Approximate values from a learned model for known or invented materials (not calculations).

[an ML model of a dielectric-dependent hybrid + spin-orbit coupling] interface of SrZrₓTi₁₋ₓO₃ (x = 0.75) with KTaO₃, pseudomorphic on SrTiO₃(001) (remark: this method failed a lab check): valence band step from the second layer to the first layer = 0.00 eV
[an ML model of a dielectric-dependent hybrid + spin-orbit coupling] interface of β-Ga₂O₃ with β-AlₓIn₁₋ₓGaO₃ (x = 0.5), pseudomorphic on β-In₀.₂₅Ga₁.₇₅O₃(010) (remark: this method failed a lab check): valence band step from the second layer to the first layer = -0.16 eV
[an ML model of a dielectric-dependent hybrid + spin-orbit coupling] interface of BaTiO₃ with KₓAg₁₋ₓTaO₃ (x = 0.5), pseudomorphic on NdGaO₃(001) (remark: this method failed a lab check): valence band step from the second layer to the first layer = 0.01 eV
[an ML model of a dielectric-dependent hybrid + spin-orbit coupling] interface of β-Al₁.₅In₀.₂₅Ga₀.₂₅O₃ with β-Al₁.₂₅In₀.₅Ga₀.₂₅O₃, pseudomorphic on β-Ga₂O₃(001) (remark: this method failed a lab check): valence band step from the second layer to the first layer = -0.19 eV
[an ML model of a dielectric-dependent hybrid + spin-orbit coupling] interface of NaSbO₃ with KNbₓSb₁₋ₓO₃ (x = 0.5), pseudomorphic on LaGa₀.₅Sc₀.₅O₃(001) (remark: this method failed a lab check): valence band step from the second layer to the first layer = -0.27 eV
[an ML model of a dielectric-dependent hybrid + spin-orbit coupling] interface of PbSnO₃ with BaₓPb₁₋ₓSnO₃ (x = 0.5), pseudomorphic on Ba₀.₅Sr₀.₅HfO₃(001) (remark: this method failed a lab check): valence band step from the second layer to the first layer = 0.52 eV
[an ML model of a dielectric-dependent hybrid + spin-orbit coupling] interface of KTaO₃ with SrHfₓGe₁₋ₓO₃ (x = 0.25), pseudomorphic on PbHf₀.₇₅Sn₀.₂₅O₃(001) (remark: this method failed a lab check): valence band step from the second layer to the first layer = -0.10 eV
[an ML model of a dielectric-dependent hybrid + spin-orbit coupling] Sr0.5Pb0.5SnO3/PbSnO3 on Sr0.5Pb0.5HfO3(001) (remark: this method failed a lab check): valence band step from the second layer to the first layer = -0.12 eV